Machine-learning estimates, not calculations

formula  functional  remark  result
Ba2ZnBi2 (011) covered by Pd2Ge (10-10)  surrogate r2SCAN+rVV10  this method failed a lab check: work of separation  work of separation (WoS) 1.76 J/m²
Cmcm ZrSi2(010) on Cmcm ZrSi(111)  surrogate r2SCAN+rVV10  -  work of separation (WoS) 2.98 J/m²
ZrW2 (111) covered by Ti2AlN (0001)  surrogate r2SCAN+rVV10  -  work of separation (WoS) 5.33 J/m²
CoSi (001) covered by CoAl (110)  surrogate r2SCAN+rVV10  this method has passed no lab check, and failed one on pairs that react  interfacial cleavage energy 3.6 J/m²
CaMg2As2 (0001) covered by AuSn (10-10)  surrogate r2SCAN+rVV10  this method failed a lab check: work of separation  work of separation (WoS) 0.86 J/m²
ScSe (100) covered by NiB (111)  surrogate r2SCAN+rVV10  -  work of separation (WoS) 1.84 J/m²
ScN (100) covered by As (0001)  surrogate r2SCAN+rVV10  this method failed a lab check: work of separation  work of separation (WoS) 0.66 J/m²
R-3 CaPdF6(01-12) on C2/c Nb2O5(100)  surrogate r2SCAN+rVV10  -  work of separation (WoS) 0.86 J/m²
Po (100) covered by CaTi2O4 (010)  surrogate r2SCAN+rVV10  -  work of separation (WoS) 1.4 J/m²
cubic ZnS (110) covered by PrPt2 (110)  surrogate r2SCAN+rVV10  this method failed a lab check: work of separation  work of separation (WoS) 1.56 J/m²
Cu2GeS3 (010) covered by HoTl (110)  surrogate r2SCAN+rVV10  this method failed a lab check: work of separation  work of separation (WoS) 2.09 J/m²
Zn2PN3 (100) covered by CrB4 (001)  surrogate r2SCAN+rVV10  this method failed a lab check: work of separation  work of separation (WoS) 2.06 J/m²
NdNbO4 (22-1) covered by Mo (110)  surrogate r2SCAN+rVV10  this method failed a lab check: work of separation  work of separation (WoS) 1.82 J/m²
Zr5Al3C (10-10) covered by ZrGe2 (010)  surrogate r2SCAN+rVV10  -  work of separation (WoS) 3.35 J/m²
ScPt (110) covered by MgAu (111)  surrogate r2SCAN+rVV10  -  work of separation (WoS) 2.04 J/m²
ZnSiN2 (010) covered by MgS (100)  surrogate r2SCAN+rVV10  -  work of separation (WoS) 2.09 J/m²
TbMg (100) covered by Fe (110)  surrogate r2SCAN+rVV10  -  work of separation (WoS) 3.13 J/m²
VN (100) covered by Tl (0001)  surrogate r2SCAN+rVV10  -  work of separation (WoS) 0.88 J/m²
Nb3B2 (111) covered by PtTe2 (0001)  surrogate r2SCAN+rVV10  -  work of separation (WoS) 2.13 J/m²
Rh (111) covered by MgCu2 (110)  surrogate r2SCAN+rVV10  -  work of separation (WoS) 3.74 J/m²
I4/mmm MoSi2(001) on P6/mmm ZrB2(0001)  surrogate r2SCAN+rVV10  -  work of separation (WoS) 4.68 J/m²
Cmcm ZrGe2(021) on Fd-3m ZrW2(110)  surrogate r2SCAN+rVV10  -  work of separation (WoS) 3.91 J/m²
Pa-3 PdAs2(110) on Pm-3m TaIr3(100)  surrogate r2SCAN+rVV10  -  work of separation (WoS) 3.56 J/m²
Pm-3m LuMg(110) on Pm-3m TmTl(110)  surrogate r2SCAN+rVV10  -  work of separation (WoS) 2.24 J/m²